ML estimates for known or invented materials:

PtHfSnO₆ (#14) / ML-r2SCAN+U / second-order elastic constant C13 168 GPa
Sc₂WRu (#44) / ML-r2SCAN / second-order elastic constant C13 87 GPa
MgCoO2 (P21/m) / ML-r2SCAN+U / second-order elastic constant C13 107 GPa
Zr₂(AsO₄)₃ (#167) / ML-r2SCAN / second-order elastic constant C13 54 GPa
IrNi₂Zn (#65) / ML-r2SCAN / second-order elastic constant C13 151 GPa
Cr₃As₄P₂ (#44) / ML-r2SCAN / second-order elastic constant C13 50 GPa
Li₈Mn₅F₁₈ (#52) / ML-r2SCAN+U / second-order elastic constant C13 45 GPa
ScHfCoSi₂ (#12) / ML-r2SCAN / second-order elastic constant C13 69 GPa
Ca₄AlO₆ (#167) / ML-r2SCAN+U / second-order elastic constant C13 67 GPa
Zr2AlFe16W (I4/mmm) / ML-r2SCAN / second-order elastic constant C13 113 GPa
LaSr₅Mg₆ (#65) / ML-r2SCAN / second-order elastic constant C13 18 GPa
Sc₂VCu (#44) / ML-r2SCAN / second-order elastic constant C13 54 GPa